Machine-learning estimates, not calculations

| crystal | symmetry | case | functional | remark | result |
|---|---|---|---|---|---|
| m-hafnium(IV) oxide | - | pair made of substitutional La on the Hf site and an O interstitial | estimated HSE06 hybrid DFT | - | E_bind for E_F at the CBM (positive means attraction) 0.17 eV |
| wurtzite gallium mononitride | P63mc | pair made of substitutional Mg on the Ga site and substitutional Si on the N site | ML-estimated HSE06 hybrid DFT | shallow levels aren't counted | (5+/4+) transition level above the valence band 0.4 eV |
| sapphire (aluminum(III) oxide) | - | pair made of substitutional Be on the Al site and Li at an interstitial site | ML-HSE06 hybrid DFT | shallow levels aren't counted | (+/0) donor level below the conduction band 7.4 eV |
| 3C-carborundum | F-43m | diffusion of interstitial F, singly positive | surrogate r2SCAN meta-GGA | - | migration barrier 2.4 eV |
| α-quartz silicon(IV) oxide | - | pair made of substitutional Mg on the Si site and the Si vacancy | estimated HSE06 hybrid DFT | - | E_bind for (Mg_Si–V_Si)^2- from Mg_Si^2- + V_Si^0 (positive means attraction) 2.12 eV |
| diamond cubic elemental silicon | Fd-3m | pair made of an O substitutional and an O substitutional | ML-HSE06 hybrid DFT | - | E_bind for neutral defects (positive means attraction) 3.03 eV |